These calculated values have been blurred a little, so none is exact

Q: What does approximate HSE06 give for the As_Ge-P_Ge pair in germanium?
A: The +1/0 thermodynamic level (from VBM) is -0.13 eV.

Q: What does approximate HSE06 give for C on O's site next to Zr on Al's site in sapphire (Al2O3)?
A: The transition level above valence band (+1/0) is 3.16 eV.

Task: estimate the approximate HSE06 result for the first-neighbour pair formed by the Te monovacancy and the Cl-on-Te substitution in zinc-blende CdTe (remark: the host may rearrange around Cl_Te–v_Te(+1)).
Answer: transition level above valence band (+3/+1) 0.95 eV

Q: What does approximate HSE06 give for a nearest-neighbor pair of substitutional carbon on the nitrogen sublattice and aluminum in place of one silicon atom in β-Si3N4?
A: The ε(+1/0) − E_V is 0.37 eV.

Task: estimate the approximate HSE06 result for the Hf_Si-Cu_i pair in alpha-quartz SiO2 in P3221 (remark: the host may rearrange around Hf_Si–Cu_i(-1)).
Answer: transition level above valence band (+1/-1) 5.93 eV

Task: estimate the approximate HSE06 result for a single Sr atom replacing Zr adjacent to Cl occupying one O site in monoclinic ZrO2 (remark: Cl_O–Sr_Zr(+1) has rearranged away from the named sites; the host may rearrange around Cl_O–Sr_Zr(+1)).
Answer: transition level above valence band (+1/-1) 1.51 eV

Q: What does approximate HSE06 give for N in place of one O atom next to O replacing a N atom in orthorhombic Si2N2O?
A: The ε(+1/0) referenced to the valence band edge is 1.13 eV.

Task: estimate the approximate HSE06 result for a B atom occupying a Si site paired with Ga substituting for Si in silicon.
Answer: location of ε(-1/-2) above the valence band edge 0.74 eV

Q: What does approximate HSE06 give for the N_S-V_Mo complex in 2H-MoS2 in P63/mmc (remark: N_S–v_Mo(-1) can rearrange into a lower defect; the host may rearrange around N_S–v_Mo(-2); N_S–v_Mo can rearrange into a lower defect)?
A: The ε(-1/-2) referenced to the valence band edge is 0.53 eV.

Task: estimate the approximate HSE06 result for a La_Hf substitution in HfZrO4 in Pc (an ordered alloy) (remark: the host may rearrange around La_Hf(+1); the host may rearrange around La_Hf(+2)).
Answer: transition level for +2/+1 relative to the VBM 0.61 eV

Q: What does approximate HSE06 give for a nearest-neighbor pair of an Y_Ti substitution and an aluminum atom occupying a titanium site in anatase TiO2 in I41/amd (remark: the host may rearrange around Al_Ti–Y_Ti(+1); a lower state of Al_Ti–Y_Ti(+1) may be missing)?
A: The location of ε(+1/0) above the valence band edge is 1.03 eV.

Q: What does approximate HSE06 give for the C_O substitutional defect immediately neighbouring the N_O substitutional defect in c-In2O3 (remark: C_O–N_O(+5) may not be converged)?
A: The position of the +5/+3 level above the VBM is 1.74 eV.

Task: estimate the approximate HSE06 result for one N atom in place of a host O atom as a nearest neighbour of the O vacancy in wurtzite ZnO.
Answer: +1/-1 level, VBM-referenced 2.02 eV

Task: estimate the approximate HSE06 result for Sc vacancy in bixbyite Sc2O3 (remark: the host may rearrange around v_Sc(+1)).
Answer: location of ε(+1/0) above the valence band edge 1.25 eV

Q: What does approximate HSE06 give for the first-neighbour pair formed by the N_Se substitutional defect and Mo substituting for W in bulk 2H-WSe2?
A: The (0/-1) level measured from the valence band maximum is 0.63 eV.

Task: estimate the approximate HSE06 result for a vacancy on the O sublattice paired with Si occupying one Ga site at nearest-neighbour distance in β-Ga2O3 (remark: Si_Ga–v_O(+3) has rearranged away from the named sites).
Answer: transition level above valence band (+3/+1) 3.23 eV

Task: estimate the approximate HSE06 result for substitutional S on the O sublattice paired with a H atom at an interstitial site in monoclinic HfO2 (remark: S_O–H_i(+5) may not be converged; a level of S_O–H_i may be missing).
Answer: E(+5/+3) − E_VBM 1.14 eV

Q: What does approximate HSE06 give for the nearest-neighbour configuration of the N_O substitutional defect and the Al_Si substitutional defect in ZrSiO4 in I41/amd (remark: Al_Si–N_O(+4) has rearranged away from the named sites)?
A: The transition level above valence band (+4/+3) is 1.66 eV.